Machine-learning estimates, not calculations

crystal  theory  remark  work of separation [J/m²]
Ta2C (0001)/MgF2 (101) junction  estimated r2SCAN+rVV10  this method failed a lab check: work of separation  1.24
Co2FeAl (100)/Cu3TaS4 (110) junction  estimated r2SCAN+rVV10  this method failed a lab check: work of separation  1.95
Re (0001)/Y2Si2O7 (110) (thortveitite type) stack  estimated r2SCAN+rVV10  this method failed a lab check: a work of adhesion's change between two substrates  1.22
Pt3Si (10-1)/AlSb (110) junction  estimated r2SCAN+rVV10  this method failed a lab check: work of separation  2.05
R-3m NaTmS2(0001) on P4/nmm LaOF(101)  estimated r2SCAN+rVV10  -  0.67
Ni3B (001)/In (001) junction  estimated r2SCAN+rVV10  -  2.8
P63/mmc LiO(10-10) on R-3m Ba2NF(01-12)  estimated r2SCAN+rVV10  -  0.72
TiTe2 (0001)/BaSnF6 (11-20) junction  estimated r2SCAN+rVV10  this method failed a lab check: work of separation  0.25
P63/mmc Mo2GaC(10-10) on Fm-3m PbTe(110)  estimated r2SCAN+rVV10  this method failed a lab check: work of separation  0.81
Zn (0001)/Hf-terminated SrHfO3 (010) (orthorhombic perovskite type) stack  estimated r2SCAN+rVV10  this method failed a lab check: a work of adhesion's change between two substrates  0.77
Co2Al9 (101)/B6P (0001) junction  estimated r2SCAN+rVV10  this method failed a lab check: work of separation  3.34
ZrB12 (111)/Xe (111) junction  estimated r2SCAN+rVV10  this method failed a lab check: work of separation  0.28
Zn (0001)/Mo5Si3 (101) (W5Si3 type) stack  estimated r2SCAN+rVV10  this method has passed no lab check, and failed one on pairs that react  2.76
cubic ZnS (100)/cubic C (100) junction  estimated r2SCAN+rVV10  -  3.37
Ti3InN (111)/K2S (111) junction  estimated r2SCAN+rVV10  this method failed a lab check: work of separation  0.41
V (110)/AuSn4 (010) junction  estimated r2SCAN+rVV10  -  2.89
Im-3m W(110) on I41/amd YSi2(101)  estimated r2SCAN+rVV10  -  3.68
CaHI (001)/TlBr (110) junction  estimated r2SCAN+rVV10  -  0.22
CaIn2P2 (0001)/ZnSiO3 (100) junction  estimated r2SCAN+rVV10  -  1.21
PdCoO2 (01-15)/TiAl (101) junction  estimated r2SCAN+rVV10  -  4.14
HfH2 (112)/Pt (100) junction  estimated r2SCAN+rVV10  -  4.37
LaPb3 (110)/Pr2O2Te (101) junction  estimated r2SCAN+rVV10  this method failed a lab check: work of separation  0.87
Ta2B (001)/CdSnP2 (100) junction  estimated r2SCAN+rVV10  this method failed a lab check: work of separation  3.14
Sn (101)/Ca2Sn (100) junction  estimated r2SCAN+rVV10  this method failed a lab check: work of separation  1.32